Machine-learning estimates for real and hypothetical materials (not simulated directly).

formula	theory	remark	hole barrier from the film into the substrate [eV]
mullite-type Bi₂Al₄O₉ (010)/cubic barium magnesium tungstate (100) heterostructure	ML-r²SCAN+rVV10 with HSE06 band edges	-	0.07
cubic germanium (111)/monoclinic Lu₂WO₆ (101) heterostructure	ML-r²SCAN+rVV10 with HSE06 band edges	-	4.01
spinel magnesium scandium sulfide (100)/tetragonal tribarium silicate (001) heterostructure	ML-r²SCAN+rVV10 with HSE06 band edges	-	-0.56
rhombohedral cadmium cyanamide (011̄2)/tetragonal barium titanate (110) heterostructure	ML-r²SCAN+rVV10 with HSE06 band edges	-	1.30
tetragonal calcium hydride chloride (001)/trigonal barium zincate (101̄0) heterostructure	ML-r²SCAN+rVV10 with HSE06 band edges	-	-0.52
cubic sodium sulfide (111)/orthorhombic perovskite potassium niobate (010) heterostructure, coincidence cell 2	ML-r²SCAN+rVV10 with HSE06 band edges	-	2.27
rhombohedral LiRhO₂ (101̄4)/tetragonal Sr₃Ti₂O₇ (001) heterostructure	ML-r²SCAN+rVV10 with HSE06 band edges	-	1.23
Pnma Sb2Se3(100) on Cmcm Sr3Sn2O7(100)	ML-r²SCAN+rVV10 with HSE06 band edges	-	0.99
cubic sodium chloride (100)/cubic barium stannate (100) heterostructure	ML-r²SCAN+rVV10 with HSE06 band edges	-	-0.43
rhombohedral calcium cyanamide (011̄2)/orthorhombic aluminum tetraoxycarbide (010) heterostructure	ML-r²SCAN+rVV10 with HSE06 band edges	-	1.27
orthorhombic zinc chloride (110)/rhombohedral barium hexafluoronickelate(IV) (112̄0) heterostructure	ML-r²SCAN+rVV10 with HSE06 band edges	-	2.18
P4/nmm NdOBr(001) on Pmc21 AlInN2(100) [wurtzite (11-20)]	ML-r²SCAN+rVV10 with HSE06 band edges	4f levels left out	-2.26
zircon-type hafnium silicate (101)/tetragonal tellurium dioxide (110) heterostructure	ML-r²SCAN+rVV10 with HSE06 band edges	-	-0.67
cubic sodium bromide (110)/cubic potassium zinc fluoride (100) heterostructure	ML-r²SCAN+rVV10 with HSE06 band edges	-	1.84
F-43m TmNiSb(110) on I-42d ZnGeP2(110), fit 3	ML-r²SCAN+rVV10 with HSE06 band edges	4f levels left out	0.56
trigonal calcium iodide (0001)/tetragonal AlInP₂ (100) [zincblende (110)] heterostructure	ML-r²SCAN+rVV10 with HSE06 band edges	-	-1.27